Properties predicted by machine learning for possibly hypothetical materials (not simulated directly).

Hg2CuY in Fm-3m, No. 225 was studied in ML-r²SCAN, where its predicted energy band gap equals 0.0 eV.